Surrogate-model predictions

{"compound": "Co2B(101)/Ba2NF(01-12)", "method": "ML-estimated r2SCAN+rVV10", "remark": "this method failed a lab check: work of separation", "interface separation energy [J m-2]": 0.8}
{"compound": "Pbcn V2C(010) on I41/a SrZnF4(101)", "method": "ML-estimated r2SCAN+rVV10", "remark": "this method failed a lab check: work of separation", "interface separation energy [J m-2]": 2.4}
{"compound": "P63/mmc Hf(0001) on I4/mmm VNi3(101)", "method": "ML-estimated r2SCAN+rVV10", "interface separation energy [J m-2]": 5.1}
{"compound": "Pd3S(001)/SmRh(110)", "method": "ML-estimated r2SCAN+rVV10", "interface separation energy [J m-2]": 2.9}
{"compound": "Pb(100)/ZrAl3(001)", "method": "ML-estimated r2SCAN+rVV10", "interface separation energy [J m-2]": 1.4}
{"compound": "YPt3(100)/LaRh(010)", "method": "ML-estimated r2SCAN+rVV10", "interface separation energy [J m-2]": 3.6}
{"compound": "BiI3(0001)/SnS2(0001)", "method": "ML-estimated r2SCAN+rVV10", "interface separation energy [J m-2]": 0.2}
{"compound": "R-3m CdCN2(01-12) on Pna21 LiB3O5(100)", "method": "ML-estimated r2SCAN+rVV10", "interface separation energy [J m-2]": 0.8}
{"compound": "ZrH2(112)/Ag(100)", "method": "ML-estimated r2SCAN+rVV10", "interface separation energy [J m-2]": 1.9}
{"compound": "YGe3(021)/Nb6C5(11-1)", "method": "ML-estimated r2SCAN+rVV10", "interface separation energy [J m-2]": 2.8}
{"compound": "V(110)/ThCl4(101)", "method": "ML-estimated r2SCAN+rVV10", "remark": "this method failed a lab check: work of separation", "interface separation energy [J m-2]": 1.1}
{"compound": "Cs2PbCl6(110)/Lu2Sn2O7(110)", "method": "ML-estimated r2SCAN+rVV10", "interface separation energy [J m-2]": 0.6}
{"compound": "ZrN(100)/SnO2(101)", "method": "ML-estimated r2SCAN+rVV10", "remark": "this method failed a lab check: work of separation", "interface separation energy [J m-2]": 2.9}
{"compound": "C2/m Sr2Ru3O10(100) on P-3m1 ZrSe2(0001)", "method": "ML-estimated r2SCAN+rVV10", "remark": "this method failed a lab check: work of separation", "interface separation energy [J m-2]": 0.4}
{"compound": "I-42d CuAlS2(101) on P3121 Se(10-10)", "method": "ML-estimated r2SCAN+rVV10", "interface separation energy [J m-2]": 0.4}
{"compound": "ZrPtGe(100)/Bi2GeO5(100)", "method": "ML-estimated r2SCAN+rVV10", "remark": "this method failed a lab check: work of separation", "interface separation energy [J m-2]": 3.9}